ML estimates for real and hypothetical materials.

We ran ML-r²SCAN+rVV10 on an AgAlTe(100) slab (space group C2/m) and found that its surface energy is 0.2 J/m². When a Ba5Hf4S13(100) slab (space group I4/mmm) is calculated with ML-r²SCAN+rVV10, the surface energy is 0.7 J/m². We ran ML-r²SCAN+rVV10 on glassy 88.9SrO–11.1B2O3 (mol%) (remark: a learned potential made the glass) and found that its formation energy is -3.0 eV/atom. We ran ML-DFT-r2SCAN on glassy 53SnO2–26.5SiO2–10.8Al2O3–9.6Ga2O3 (mol%) (remark: a learned potential made the glass) and found that its static dielectric constant is 10. We ran ML-r²SCAN+rVV10 on glassy Ga20Y13Te67 (remark: a learned potential made the glass) and found that its formation energy is -0.4 eV/atom. We ran ML-DFT-r2SCAN on an yttrium disilicate(001) slab (space group Pnma) and found that its ionization potential is 6.6 eV. We ran ML-r²SCAN with HSE06 band edges on YNi3 in contact with GaAs (110) (remark: this method failed a lab check) and found that its electron barrier is 0.5 eV. When amorphous Si13Sb11Te57S19 is calculated with ML-r²SCAN+rVV10 (remark: a learned potential made the glass), the density is 4.7 g/cm³.